Estimates only: a machine-learned model predicted what each named method would give, and no value below is a calculation or measurement. Some random noise has been added.

The short answer is that the surrogate HSE06 pair stabilization energy (energy saved by combining two neutral defects into a neutral complex) for an interstitial S atom as a nearest neighbour of As substituting for P in zinc-blende GaP is about 0.44 eV.
Based on surrogate HSE06, the defect-pair binding energy for Ca occupying one Be site and an extra Ag atom between lattice sites in adjacent positions in the wurtzite BeO lattice (remark: all defects neutral) is estimated at 1.0 eV.
Property: pair binding energy (neutral charge states, negative if unbound); system: vanadium substituting for W in the first coordination shell of the Zr_i defect in bulk 2H-WSe2; surrogate HSE06 value: 1.9 eV.
In surrogate HSE06, the pairwise binding energy associated with zinc-blende GaAs containing Ta on the Ga sublattice and substitutional Sb on the As site as nearest neighbours (remark: all defects neutral) is 0.57 eV.
For the neutral complex binding energy of the S_i defect paired with a single Ba atom replacing Hf at nearest-neighbour distance in hafnon, HfSiO4, surrogate HSE06 yields 3.1 eV.
